Estimates, from a fitted model

# ML-estimated Debye temperature [K]; ML-estimated point of fusion [K]
Eu2Ni3Al9: 417 1405
KTmW2O8: 312 1566
hexagonal Li0.06Ag0.24NbS2 (space group P63/mmc): 288 1559
TiPPt: 329 1717
NdCuTe0.2S1.8 (space group P21/c): 290 1555
RbFeSb: 173 1056
FeBi3: 136 692
Pt2Ge0.15Si0.85: 265 1552
orthorhombic NaSi3N3 (space group Pmc21): 773 1676
MnBi3Ir: 110 890
TlCu2TeS6: 221 768
Sc5Rh3 (space group P63/mcm): 259 1542
ZnCrNi2In2: 302 1138
Co3Pt: 363 1726
orthorhombic Sr2CoO3 (space group Immm): 406 1917
Pd15Si2Ir5: 278 1580
AgMn1.8Sn0.2: 287 1269
YNi4Sn: 327 1543
Fe3PbN: 309 1229
SmFe6.1Ga5.9 (space group Immm): 377 1395
Zr4Sm2O (space group Fd-3m): 245 1575
Sc3Mn4Si13: 656 1475
Na4MoH8Br3O2: 232 588
CoPrTe2: 210 1450
Na2Mg3(GeS4)2: 314 1111
Nb5S4: 377 2000
ZrGe12: 341 896
MnBi3Se: 137 792
LaAgSeO: 253 1670
Eu3Sn4Pt3: 191 1540
Ho4AlCo2Ge4: 335 1691
TiCu2O4: 451 1539